crystal  space group  method  result
Br2O12Sr3V4(0001)  P-3  ML-r2SCAN+rVV10  VBM depth below vacuum 7.95 eV
NiPd2Pt2  I4/mmm  ML-r2SCAN  predicted band gap 0.00 eV